formula  space group  system  functional  remark  result
a-HfO2 with a crystalline Cr3Lu metal gate, interfacial oxygen 7 nm⁻²  -  -  ML-r²SCAN  a learned potential made the glass  work of adhesion Wad for rigid separation 3.48 J m-2
(NH4)2ReCl6  Fm-3m  -  ML-r2SCAN+rVV10  -  effective mass of holes 4.3 m0
Ba3V2S8  C2/c  neutral S vacancy, S-rich  ML-r2SCAN+rVV10  -  ΔEf 2.07 eV
glassy Nb–B–O (21.6 at.% Nb, 9.7 at.% B and 68.7 at.% O)  -  -  ML-r2SCAN with HSE06's shift  a learned potential made the glass; this method failed a lab check  estimated Tauc band gap 4.25 eV
LaSbO2Cl2  P4mm  -  ML-r²SCAN  -  conduction-band effective mass 0.43 m0
Sr3O2At2  C2/m  -  ML-r2SCAN+rVV10  -  effective mass of holes 3.5 m0
monolayer SnS2 on Cu(100)  -  -  ML-r2SCAN+rVV10 with HSE06 band edges  this method failed a lab check  barrier height ΦBn 0.47 eV
Cd0.625Mg0.375S0.8125Te0.1875/InAs0.25P0.75 on InP(110)  -  -  ML-HSE06 + spin-orbit coupling  this method failed a lab check  valence band offset (Cd0.625Mg0.375S0.8125Te0.1875 relative to InAs0.25P0.75) -0.78 eV